| Crystal | Symmetry | System | Method | Result |
|---|---|---|---|---|
| Li4MgCo3O8 | C2/m | - | ML-r²SCAN+U | distance to the next valence band of its spin 0.07 eV |
| orthorhombic La2CdZnSe5 | Cmc21, orthorhombic | (021)-oriented surface, from the bulk band edges | ML-DFT-r2SCAN | electron affinity 4.0 eV |